Estimates, from a fitted model

For each compound: ML-estimated dielectric constant; ML-estimated Debye characteristic temperature [kelvin]
PbSn<sub>0.9</sub>Ti<sub>0.1</sub>O<sub>3</sub>: 80, 340
Nb<sub>4</sub>Ca<sub>2</sub>Ba<sub>3</sub>O<sub>15</sub>: 52, 420
Ba<sub>3</sub>Ca<sub>2</sub>Sb<sub>4</sub>O<sub>15</sub>: 17, 440
ScAg<sub>3</sub>Si<sub>2</sub>O<sub>7</sub>: 10, 370
Be<sub>0.5</sub>Mg<sub>0.5</sub>O: 9, 990
PtBr<sub>2</sub> (C2/c): 5.9, 120
Ce<sub>2</sub>Ca<sub>2</sub>Cs<sub>2</sub>O<sub>7</sub>: 15, 330
Cu<sub>2</sub>O<sub>0.9</sub>C<sub>0.1</sub>: 7.6, 190
Ba<sub>0.4</sub>Ca<sub>0.6</sub>TiO<sub>3</sub>: 565, 520
Cu<sub>2</sub>TaScO<sub>6</sub> (R3): 21, 440
GaTi<sub>2</sub>O<sub>10</sub>: 10, 420
Na2BrCl: 6.1, 260
Sr<sub>5</sub>Ta<sub>0.95</sub>Nb<sub>3.05</sub>O<sub>15</sub> (P-3m1): 41, 420
La3BSO9: 13, 390
Pd<sub>0.25</sub>Zr<sub>0.25</sub>Hf<sub>0.25</sub>Sn<sub>0.25</sub>O<sub>2</sub>: 18, 470
Eu2S3: 16, 260
Ba0.8Fe0.2O: 21, 270
Pb<sub>2</sub>CaBa<sub>2</sub>O<sub>7</sub>: 23, 330
NbHfErO<sub>6</sub>: 23, 440
LiClO3: 5.7, 350
Bi<sub>0.19</sub>Y<sub>0.81</sub>VO<sub>4</sub>: 16, 420
Sr<sub>2</sub>Y<sub>0.97</sub>Gd<sub>0.03</sub>NbCe<sub>0.016</sub>O<sub>6.032</sub>: 30, 470
PbSn<sub>0.3</sub>Ti<sub>0.7</sub>O<sub>3</sub>: 410, 300
Ce<sub>1.95</sub>Eu<sub>0.05</sub>H<sub>8</sub>S<sub>3</sub>O<sub>16</sub>: 7.1, 380